Machine-learning estimates, not calculations

cubic Sc2O3 in Ia-3, vacancy of Sc next to a vacancy of Sc by ML-estimated HSE06 => pair binding energy for neutral defects (positive means attraction) 1.58 eV
α-aluminium oxide in R-3c, molybdenum-on-aluminum substitution neighboring a lithium-on-aluminum substitution (Mo_Al–Li_Al) by surrogate HSE06 (remark: shallow levels aren't counted) => (2+/1+) double donor level above the valence band 0.21 eV
HfO2 in Pca21, Li on Hf's site next to interstitial Ni by estimated HSE06 => pair binding energy for (Li_Hf-Niᵢ)⁰ from Li_Hf²⁻ + Niᵢ²⁺ (positive means attraction) 3.08 eV
β-Ga2O3 in C2/m, As on O's site next to Si on Ga's site by surrogate HSE06 => pair binding energy for neutral defects (positive means attraction) 1.99 eV